# Learned estimates of DFT results for real and hypothetical materials (not simulated directly)

According to ML-HSE06, La(H$_{2}$PO$_{2}$)$_{3}$ (No. 12) has a high-frequency dielectric constant ε$_{∞}$ of 2.6. At the ML-HSE06 level, CaV$_{4}$O$_{9}$ (No. 85) shows a high-frequency dielectric constant ε$_{∞}$ of 3.7. According to ML-r2SCAN, NaLiF$_{2}$ (No. 159) has a high-frequency dielectric constant ε$_{∞}$ of 1.9. According to ML-HSE06, AgCo2O4 (P2/m) has a high-frequency dielectric constant ε$_{∞}$ of 7.8. At the ML-r2SCAN level, MgS$_{2}$O$_{7}$ (No. 2) shows a high-frequency dielectric constant ε$_{∞}$ of 2.2. At the ML-r2SCAN level, Na$_{5}$WSbS$_{8}$ (No. 81) shows a high-frequency dielectric constant ε$_{∞}$ (r2SCAN) of 4.2. At the ML-HSE06 level, SrGaCrO4 (Imma) shows a high-frequency dielectric constant ε$_{∞}$ of 3.7. According to ML-HSE06, CuB2O4 (C2/c) has a high-frequency dielectric constant ε$_{∞}$ of 3.4. According to ML-r²SCAN+U and HSE06, K$_{2}$Li$_{4}$Mn$_{3}$S$_{6}$O$_{24}$ (No. 57) has a high-frequency dielectric constant ε$_{∞}$ of 2.4. At the ML-HSE06 level, BaSnW$_{2}$O$_{8}$ (No. 4) shows a high-frequency dielectric constant ε$_{∞}$ of 3.9. According to ML-r2SCAN, YMoN3 (Ama2) has a high-frequency dielectric constant ε$_{∞}$ of 7.5. At the ML-HSE06 level, BaSe$_{2}$ (No. 140) shows a high-frequency dielectric constant ε$_{∞}$ of 5.6.